Surrogate-model predictions

1. polar orthorhombic HfO2, first-neighbour pair formed by interstitial Be and an extra Be atom between lattice sites: surrogate HSE06 (remark: shallow levels aren't counted) transition level below conduction band (-2/-4) 0.36 eV
2. sapphire (Al2O3), Sb on the Al site beside a Be_Al substitution: ML-estimated HSE06 (remark: shallow levels aren't counted) energy of the +1/-1 transition below the conduction band bottom 3.06 eV